Estimated by a model fitted to DFT

| compound | theory | work of separation [J/m^2] |
|---|---|---|
| Immm V3B4(110) on P63/mmc Ti(10-10) | ML-predicted r²SCAN+rVV10 | 4.91 |